ML estimates for real and hypothetical materials (not first-principles results)

strontium dioxide in I4/mmm, migration of the Sr vacancy, ion charge: 2, path: the easiest by ML-r2SCAN on a learned potential's paths → diffusion barrier 1.24 eV
AlSi2 in Cmcm, Si migration by the interstitial mechanism, path: the easiest by ML-r2SCAN on a learned potential's paths → diffusion barrier 0.46 eV
InPS₃ in Pnma, In hopping between interstitial positions, ion charge: 3, path: the easiest by ML-r2SCAN+rVV10 on a learned potential's paths → diffusion barrier 0.64 eV
CuAlSiO4 in R3c, Si migration by the vacancy mechanism, charge: 2, path: the easiest by ML-HSE06 on a learned potential's paths → diffusion barrier 2.14 eV
Ni₄Cr₁₆BaO₃₁ in Cm, migration of the O vacancy, ion charge: -2, path: the easiest by ML-r2SCAN+U on a learned potential's paths → diffusion barrier 1.10 eV
TiZrSr₂O₆ in I4mm, migration of the Sr vacancy, ion charge: 2, path: the easiest by ML-HSE06 on a learned potential's paths → diffusion barrier 3.28 eV
tristrontium dinitride in C2/m, migration of the N vacancy, ion charge: 2, path: the easiest by ML-r2SCAN on a learned potential's paths → diffusion barrier 1.46 eV
NH₄KI₂ in I4₁/amd, H hopping between interstitial positions, ion charge: 2, path: the easiest by ML-r2SCAN on a learned potential's paths → diffusion barrier 0.15 eV
Y6WO12 in R-3, Y migration by the vacancy mechanism, charge: 3, path: the easiest by ML-r2SCAN on a learned potential's paths → diffusion barrier 2.69 eV
Ac₅Sb₂O₁₂ in C2/m, migration of the Ac vacancy, ion charge: 3, path: the easiest by ML-r2SCAN on a learned potential's paths → diffusion barrier 2.51 eV
SrBa₂Cs₂O₄ in R3̄m, migration of the O vacancy, ion charge: 1, path: the easiest by ML-HSE06 on a learned potential's paths → diffusion barrier 0.70 eV
ZnSr₂Sb₅ in P2₁/c, Zn hopping between interstitial positions, path: the easiest by ML-r2SCAN on a learned potential's paths → diffusion barrier 0.46 eV
AuRu₂CuO₆ in Imm2, migration of the O vacancy, path: the easiest by ML-r2SCAN on a learned potential's paths → diffusion barrier 1.26 eV
MnY₄N₅ in Pmmm, N hopping between interstitial positions, path: the easiest by ML-r2SCAN on a learned potential's paths → diffusion barrier 1.48 eV
AlCr₃ in Pm3̄n, migration of the Cr vacancy, path: the easiest by ML-r2SCAN on a learned potential's paths → diffusion barrier 1.05 eV
Cu₂CaS₂ in Pnma, migration of the Ca vacancy, ion charge: 1, path: the easiest by ML-HSE06 on a learned potential's paths → diffusion barrier 1.06 eV
InY₇As₈ in F4̄3m, In hopping between interstitial positions, ion charge: 3, path: the easiest by ML-HSE06 on a learned potential's paths → diffusion barrier 0.91 eV
C₁₅H₂₀N₂O in Cc, migration of the C vacancy, ion charge: 2, path: the easiest by ML-r2SCAN on a learned potential's paths → diffusion barrier 0.96 eV
lutetium orthotantalate in Pmma, migration of the O vacancy, ion charge: -2, path: the easiest by ML-r2SCAN on a learned potential's paths → diffusion barrier 0.74 eV
V₃YO₉ in P2₁/m, migration of the Y vacancy, ion charge: 3, path: the easiest by ML-HSE06 on a learned potential's paths → diffusion barrier 2.53 eV
Sr2PtAgN in P4/mmm, N migration by the vacancy mechanism, path: the easiest by ML-r2SCAN on a learned potential's paths → diffusion barrier 1.95 eV
Ru₃Nb in Pm3̄m, migration of the Ru vacancy, path: the easiest by ML-r2SCAN on a learned potential's paths → diffusion barrier 1.36 eV
AgHgSeCl in Pmma, Ag migration by the vacancy mechanism, charge: 1, path: the easiest by ML-HSE06 on a learned potential's paths → diffusion barrier 0.20 eV
AlInRh₂S₄ in I4̄, Rh hopping between interstitial positions, ion charge: 1, path: the easiest by ML-r2SCAN on a learned potential's paths → diffusion barrier 0.72 eV